Approximate values from a learned model for known or invented materials:

Task: estimate the ML-r²SCAN+rVV10 result for the Al(111)–CrB-type VB(111) interface (remark: this method failed a lab check).
Answer: interface separation energy 3.3 J m-2